Surrogate-model predictions

trigonal MgBr2(0001) on top of rhombohedral GaBO3(10-11)
functional: ML-predicted r2SCAN+rVV10
work of separation: 0.2 J/m²

cubic ZnS(110) on top of trigonal Rb2PtC2(10-10)
functional: ML-predicted r2SCAN+rVV10
work of separation: 0.4 J/m²

TiAl(101) deposited on VN(001)
functional: ML-predicted r2SCAN+rVV10
remark: this method has passed no lab check, and failed one on pairs that react
work of separation: 2.5 J/m²

Zr(0001) on ZrSi(210) (FeB structure)
functional: ML-predicted r2SCAN+rVV10
remark: this method has passed no lab check, and failed one on pairs that react
work of separation: 3.6 J/m²

La(001) deposited on LaAlO3(11−20)
functional: ML-predicted r2SCAN+rVV10
remark: this method failed a lab check: a work of adhesion's change between two substrates
work of separation: 1.4 J/m²

Cu(111) deposited on Y2SiO5(−111)
functional: ML-predicted r2SCAN+rVV10
remark: this method failed a lab check: a work of adhesion's change between two substrates
work of separation: 1.2 J/m²

hexagonal NbAu2(10-11) on top of rhombohedral RbHoO2(10-11)
functional: ML-predicted r2SCAN+rVV10
remark: this method failed a lab check: work of separation
work of separation: 1.2 J/m²

P4/nmm ZrS(001) on I4/mmm Ba2SnO4(001)
functional: ML-predicted r2SCAN+rVV10
remark: this method failed a lab check: work of separation
work of separation: 0.4 J/m²

cubic Rh(100) on top of cubic TbMg(111)
functional: ML-predicted r2SCAN+rVV10
work of separation: 4.3 J/m²

R-3m BaNiF6(10-10) on Ibam Ba2ZnBi2(010)
functional: ML-predicted r2SCAN+rVV10
work of separation: 2.3 J/m²

cubic YIr2(100) on top of hexagonal HfB2(0001)
functional: ML-predicted r2SCAN+rVV10
work of separation: 5.2 J/m²

CuAu(101) deposited on AlF3(01−12)
functional: ML-predicted r2SCAN+rVV10
remark: this method failed a lab check: a work of adhesion's change between two substrates
work of separation: 0.4 J/m²

Fd-3m NdMg2(110) on Pbcn V2C(110)
functional: ML-predicted r2SCAN+rVV10
work of separation: 3.1 J/m²

Fddd TiSi2(111) on I4/m Zr5Te4(110)
functional: ML-predicted r2SCAN+rVV10
work of separation: 1.2 J/m²

hexagonal Ti3AlC2(0001) on top of monoclinic NbAs2(10-1)
functional: ML-predicted r2SCAN+rVV10
work of separation: 3.4 J/m²

cubic LuRh2(111) on top of tetragonal HfO2(100)
functional: ML-predicted r2SCAN+rVV10
remark: this method failed a lab check: work of separation
work of separation: 2.1 J/m²

P63/mmc RhTe(10-11) on P63/mcm Hf5Si3(0001)
functional: ML-predicted r2SCAN+rVV10
work of separation: 3.8 J/m²

cubic HoRh(111) on top of tetragonal Sn(110)
functional: ML-predicted r2SCAN+rVV10
work of separation: 3 J/m²

cubic Rh2P(111) on top of orthorhombic Ga(100)
functional: ML-predicted r2SCAN+rVV10
work of separation: 2.3 J/m²

cubic NdSe(100) on top of orthorhombic BaCl2(100)
functional: ML-predicted r2SCAN+rVV10
remark: this method failed a lab check: work of separation
work of separation: 0.6 J/m²

tetragonal ZrSiSe(001) on top of trigonal CaZn2As2(10-11)
functional: ML-predicted r2SCAN+rVV10
remark: this method failed a lab check: work of separation
work of separation: 0.4 J/m²

monoclinic Cu2SnS3(010) on top of orthorhombic V2MoO8(010)
functional: ML-predicted r2SCAN+rVV10
work of separation: 0.7 J/m²

Im-3m K(111) on Pbam Y4C5(010)
functional: ML-predicted r2SCAN+rVV10
work of separation: 1 J/m²

hexagonal MgB2(10-11) on top of orthorhombic BaGeO3(001)
functional: ML-predicted r2SCAN+rVV10
remark: this method failed a lab check: work of separation
work of separation: 1 J/m²

rhombohedral Ni3S2(10-11) on top of tetragonal Ba2CaWO6(001)
functional: ML-predicted r2SCAN+rVV10
remark: this method failed a lab check: work of separation
work of separation: 1.4 J/m²

orthorhombic HfSi(210) on top of HfO2(010) [Pbca]
functional: ML-predicted r2SCAN+rVV10
remark: this method failed a lab check: work of separation
work of separation: 1.8 J/m²

hexagonal TaB2(0001) on top of tetragonal Pr2O2Te(103)
functional: ML-predicted r2SCAN+rVV10
remark: this method failed a lab check: work of separation
work of separation: 1.8 J/m²

SiO2(001) [I-42d] on top of cubic OsSi(100)
functional: ML-predicted r2SCAN+rVV10
work of separation: 2.7 J/m²

monoclinic NdSe2(100) on top of rhombohedral RbNdSe2(10-11)
functional: ML-predicted r2SCAN+rVV10
work of separation: 0.4 J/m²

hexagonal LaGa2(0001) on top of hexagonal Zr(10-11)
functional: ML-predicted r2SCAN+rVV10
work of separation: 3.1 J/m²

TiAl(101) deposited on La2SiO5(100)
functional: ML-predicted r2SCAN+rVV10
remark: this method failed a lab check: a work of adhesion's change between two substrates
work of separation: 1.4 J/m²

P6/mmm AlB2(0001) on Cmce Ga(001)
functional: ML-predicted r2SCAN+rVV10
work of separation: 1.4 J/m²